# Surrogate-model predictions for materials that may not exist (not first-principles results)

formula  space group  system  functional  result
C16H16O3  P-1  at 300 K  ML-r2SCAN+rVV10  lattice contribution to thermal conductivity in the isotopically pure limit 1.53 W/m·K
Rb2YAgPoPd  P21, No. 4  at 300 K  ML-r2SCAN+rVV10  lattice contribution to thermal conductivity in the isotopically pure limit 0.54 W/m·K
Rb2La2CeS6  C2/m, No. 12  temperature: 300  ML-r2SCAN+rVV10  isotropic average of the lattice thermal conductivity tensor at 300 K without isotopic disorder (phonon Boltzmann equation, r2SCAN meta-GGA) 1.95 W/m·K
Nd4Re2O11  P1, No. 1  at 300 K  ML-DFT-r2SCAN  lattice contribution to thermal conductivity in the isotopically pure limit 2.73 W/m·K
Ba2InO4  P21/c  at 300 K  ML-r2SCAN+U  lattice contribution to thermal conductivity in the isotopically pure limit 1.14 W/m·K
Al2ZnGe5N8  I-42d, No. 122  at 300 K  ML-DFT-r2SCAN  lattice contribution to thermal conductivity in the isotopically pure limit 60 W/m·K
BiAuSe2  Pnma, No. 62  -  ML-r2SCAN+rVV10  isotropic average of the lattice thermal conductivity tensor at 300 K without isotopic disorder (phonon Boltzmann equation, r2SCAN meta-GGA) 1.07 W/m·K
AlZnCd2GaSe8  P21/c, No. 14  at 300 K  ML-r2SCAN+rVV10  lattice contribution to thermal conductivity in the isotopically pure limit 1.05 W/m·K
Ag2ZnSnS4  Imm2, No. 44  at 300 K  ML-DFT-r2SCAN  lattice contribution to thermal conductivity in the isotopically pure limit 1.03 W/m·K
TlCSiO4  P212121  at 300 K  ML-DFT-r2SCAN  lattice contribution to thermal conductivity in the isotopically pure limit 0.80 W/m·K
Nb3H6Cl4F2  Immm, No. 71  -  ML-r2SCAN+rVV10  isotropic average of the lattice thermal conductivity tensor at 300 K without isotopic disorder (phonon Boltzmann equation, r2SCAN meta-GGA) 5.4 W/m·K
Cs2B6H6  Fm-3m, No. 225  at 300 K  ML-DFT-r2SCAN  lattice contribution to thermal conductivity in the isotopically pure limit 1.02 W/m·K
NaAl3O6H2  R-3m  -  ML-DFT-r2SCAN  isotropic average of the lattice thermal conductivity tensor at 300 K without isotopic disorder (phonon Boltzmann equation, r2SCAN meta-GGA) 20.0 W/m·K
Ti3FeSe4S4O28  C2, No. 5  at 300 K  ML-DFT-r2SCAN  lattice contribution to thermal conductivity in the isotopically pure limit 1.07 W/m·K
Cs2Tl2TePtSe2S2  P-1, No. 2  at 300 K  ML-DFT-r2SCAN  lattice contribution to thermal conductivity in the isotopically pure limit 0.42 W/m·K
LiAl6BiSb6SI2  Pm  at 300 K  ML-r2SCAN+rVV10  lattice contribution to thermal conductivity in the isotopically pure limit 3.3 W/m·K
LaTa3O6  P6322, No. 182  temperature: 300  ML-DFT-r2SCAN  isotropic average of the lattice thermal conductivity tensor at 300 K without isotopic disorder (phonon Boltzmann equation, r2SCAN meta-GGA) 25.6 W/m·K
MgFeV(P2O7)2  P1, No. 1  at 300 K  ML-r2SCAN+U  lattice contribution to thermal conductivity in the isotopically pure limit 3.22 W/m·K
Sr2InSbO6  C2/m, No. 12  -  ML-DFT-r2SCAN  isotropic average of the lattice thermal conductivity tensor at 300 K without isotopic disorder (phonon Boltzmann equation, r2SCAN meta-GGA) 3.20 W/m·K
ordered Ga0.25In0.75Sb  P-43m, No. 215  temperature: 300  ML-DFT-r2SCAN  isotropic average of the lattice thermal conductivity tensor at 300 K without isotopic disorder (phonon Boltzmann equation, r2SCAN meta-GGA) 12.5 W/m·K
Mg2HgCdS4  I-42m  at 300 K  ML-DFT-r2SCAN  lattice contribution to thermal conductivity in the isotopically pure limit 3.4 W/m·K
BaAl2As2  P21/c, No. 14  -  ML-r2SCAN+rVV10  isotropic average of the lattice thermal conductivity tensor at 300 K without isotopic disorder (phonon Boltzmann equation, r2SCAN meta-GGA) 2.79 W/m·K
Be2Al3BS8  C2  -  ML-DFT-r2SCAN  isotropic average of the lattice thermal conductivity tensor at 300 K without isotopic disorder (phonon Boltzmann equation, r2SCAN meta-GGA) 17.3 W/m·K
Sr2Si3O8  P21  temperature: 300  ML-DFT-r2SCAN  isotropic average of the lattice thermal conductivity tensor at 300 K without isotopic disorder (phonon Boltzmann equation, r2SCAN meta-GGA) 1.58 W/m·K
ordered In0.5Al0.5O  Pna21, No. 33  at 300 K  ML-DFT-r2SCAN  lattice contribution to thermal conductivity in the isotopically pure limit 3.4 W/m·K
LaCrWO6  P42nm, No. 102  at 300 K  ML-r2SCAN+U  lattice contribution to thermal conductivity in the isotopically pure limit 4.3 W/m·K
Li4Ta3AsS8O32  P-1, No. 2  at 300 K  ML-r2SCAN+U  lattice contribution to thermal conductivity in the isotopically pure limit 0.90 W/m·K
Sn3TeSe2  P21/c, No. 14  temperature: 300  ML-r2SCAN+rVV10  isotropic average of the lattice thermal conductivity tensor at 300 K without isotopic disorder (phonon Boltzmann equation, r2SCAN meta-GGA) 1.02 W/m·K
Si3N4  Fd-3m, No. 227  at 300 K  ML-DFT-r2SCAN  lattice contribution to thermal conductivity in the isotopically pure limit 115 W/m·K
melilite-type Ba2MgSi2O7  -  at 300 K  ML-DFT-r2SCAN  lattice contribution to thermal conductivity in the isotopically pure limit 3.8 W/m·K
SrGeSO6  Pbcn, No. 60  temperature: 300  ML-DFT-r2SCAN  isotropic average of the lattice thermal conductivity tensor at 300 K without isotopic disorder (phonon Boltzmann equation, r2SCAN meta-GGA) 5.3 W/m·K
ErOI  P4/ncc, No. 130  at 300 K  ML-r2SCAN+rVV10  lattice contribution to thermal conductivity in the isotopically pure limit 5.2 W/m·K